The numbers that follow are not calculations or measurements: all are machine-learned estimates of what the specified method would give. Some random noise has been added.

In this work, the solute segregation energy (energy with the dopant at its preferred interface site less that with it in the semiconductor) for Ga substituting for Si where amorphous Ga0.7La0.3O1.5 meets Si(001) (remark: an idealized interface; a learned potential made the glass) at the ML-predicted r2SCAN level is 0.1 eV.
Result for the first-neighbour pair formed by the Hf-on-Ge substitution and substitutional Mn on the Ge site in germanium, ML-predicted HSE06 level, complex binding energy (sum of the two neutral formation energies minus that of the neutral pair): 1.8 eV.
Q: What is the ML-predicted HSE06 binding energy (energy released when two neutral defects form a neutral pair) for Nb at an interstitial site directly beside interstitial F in 3C-SiC? A: about 2.8 eV.
Note that the ML-predicted HSE06 pair binding energy (energy of the isolated neutral defects minus that of the neutral pair) for SiGe, ordered as zinc blende (the real alloy is random) with a single Ni atom replacing Ge sitting right next to Hf substituting for Ge is 0.6 eV.
Going by ML-predicted HSE06, the pair binding strength (energy by which the neutral pair lies below its separate neutral constituents) for ZnS with substitutional Br on the S site sitting right next to one Ru atom in an interstitial position should be 0.5 eV.
With ML-predicted r2SCAN+rVV10, the impurity-modified work of separation for an interface holding H at a coverage of 0.12 ML between Cr(110) and Sn-ended 211 MAX-type Zr2SnC(0001) (remark: this method has passed no lab check, and failed one on pairs that react) is 2.8 J/m2.
Within ML-predicted r2SCAN+rVV10, the interfacial work of separation (both surfaces relaxed, impurity retained by the one that binds it more strongly) for the Sc(0001)/Ta-ended Ta2B(001) (CuAl2 structure) boundary decorated with C at 1.40 monolayer coverage (remark: this method has passed no lab check, and failed one on pairs that react) comes to 3.7 J/m2.
ML-predicted HSE06 puts the pair dissociation energy (energy needed to split the neutral pair into isolated neutral defects) for a single Au interstitial adjacent to As on a host lattice site in Ge at about 0.3 eV.
System: substitutional C on the Si site at the boundary between Si(111) and a film of Rh2Sn (remark: an idealized interface); functional: ML-predicted r2SCAN; dopant segregation energy: about -1.0 eV.
ML-predicted HSE06 | an empty Zn lattice site with interstitial Mn as its nearest neighbour in ZnO (P63mc) | binding energy (separated minus paired, all defects neutral) | 7.15 eV
Q: What is the ML-predicted r2SCAN relaxed work of separation for Mo(110) on LaScO3(001) (orthorhombic perovskite structure) with P at 0.77 monolayer coverage where the two meet (remark: not checked against measurements)? A: 0.8 J/m2.
Based on ML-predicted r2SCAN+rVV10, the relaxed separation work for Cu(111) on RuO2(110) (rutile structure) with C at 7.7 atoms per nm² trapped beneath the film (remark: this method has passed no lab check, and failed one on pairs that react) is estimated at 1.9 J/m².
Estimated complex binding energy (sum of the two neutral formation energies minus that of the neutral pair) for B at an interstitial site and the Ni_Si substitutional defect on neighbouring sites in silicon (ML-predicted HSE06): 3.8 eV.
ML-predicted HSE06 | Bi on the Ge sublattice and substitutional Ru side by side in Ge | pair binding energy (energy of the isolated neutral defects minus that of the neutral pair) | 1.2 eV
